## LaPd4Al6 (space group P-6m2)
ML-DFT (r2SCAN) results
imaginary dielectric function ε<sub>2</sub> (interband only) at 2 eV: 13.4

## NaZnSeF (space group P63mc)
ML-DFT (r2SCAN) results
energy separation between the two highest valence bands: 0.000 eV

## AlRbS<sub>2</sub> (space group C2/c)
ML-r²SCAN+rVV10 results
band gap pressure coefficient: 145 meV/GPa

## IrMgO<sub>6</sub>Te (space group P2<sub>1</sub>2<sub>1</sub>2), Ir vacancy defect, in the growth limit that most favours this defect
ML-r²SCAN+rVV10 with HSE06 band edges results
remark: further charges may be stable
ΔE<sub>f</sub>(q = +1) with the Fermi energy at the VBM: 3.68 eV

## Ca<sub>2</sub>NiO<sub>12</sub>Sc<sub>6</sub> (space group P-6)
ML-DFT (r2SCAN) results
energy separation between the two highest valence bands: 0.003 eV

## CdNi<sub>2</sub>O<sub>6</sub>Te (space group R3)
ML-DFT (r2SCAN) results
crystallographic density D<sub>x</sub>: 6.69 g/cc

## Mg<sub>4</sub>NbPt<sub>5</sub> (space group P4/mmm)
ML-DFT (r2SCAN) results
imaginary dielectric function ε<sub>2</sub> (interband only) at 5 eV: 6.73

## CrNaO<sub>7</sub>V<sub>2</sub> (space group P2/c), 300 K
ML-r²SCAN+U results
mode-heat-capacity-weighted average anharmonic linewidth as a percentage of frequency: 2.36

## Ir<sub>8</sub>Zn<sub>3</sub> (space group Fdd2)
ML-DFT (r2SCAN) results
elastic tensor component C<sub>13</sub>: 189 GPa

## AsMgO<sub>5</sub>Y (space group P2<sub>1</sub>2<sub>1</sub>2<sub>1</sub>)
ML-hybrid DFT (HSE06) results
predicted direct gap E<sub>g</sub>^dir: 5.23 eV

## Bi<sub>2</sub>O<sub>5</sub>Ti (space group Cmc2<sub>1</sub>)
ML-DFT (r2SCAN) results
equivalent Debye temperature for the first phonon frequency moment: 597 K

## Li<sub>2</sub>TaZr<sub>2</sub> (space group Immm)
ML-DFT (r2SCAN) results
K: 64 GPa